A fitted model's guesses for known or invented materials (not simulated directly)

Formula; Space group; Functional; Remark; Result
tetragonal Bi2Ta4Ti2K; I4/mmm; ML-r²SCAN; -; enthalpy of formation -0.11 eV atom⁻¹
CuAu3(100) (Pm-3m) on a CaF2(111) (Fm-3m) substrate, coincidence cell 2; -; ML-r2SCAN+rVV10 with HSE06 band edges; this method failed a lab check; n-type Schottky barrier height 3.92 eV